Compound; Symmetry; Case; Method; Remark; Result
orthorhombic BaSm2O4; Pnma, orthorhombic; (100) face, from the bulk band edges; ML-DFT-r2SCAN; 4f levels left out; VBM depth below vacuum 3.40 eV
Mg2Y in contact with InGaP2(110); -; -; ML-DFT-r2SCAN; -; areal energy density of the interface -1.37 J m-2
tetragonal Al4SnGeTe2; I-42m, tetragonal; V(Te)⁰ defect, Te-rich; ML-DFT-r2SCAN; -; E_form 3.75 eV
cubic Ce5Zr6FeO7; P-43m, cubic; -; ML-DFT-r2SCAN; -; estimated band gap 0.00 eV
rhombohedral Rh7Pt6; R-3m, rhombohedral; (10-11) face; ML-DFT-r2SCAN; -; work function φ 5.07 eV
hexagonal RbAs4O6I; P6/mmm, hexagonal; -; ML-DFT-HSE06; -; estimated band gap 3.78 eV
monoclinic LuLa3O6; C2, monoclinic; La(i) defect; ML-r2SCAN with HSE06 band edges; further charges may be stable; (0/−) acceptor level above the valence band 4.77 eV
orthorhombic GaCu2Al4; Cmmm, orthorhombic; -; ML-DFT-r2SCAN; -; estimated band gap 0.00 eV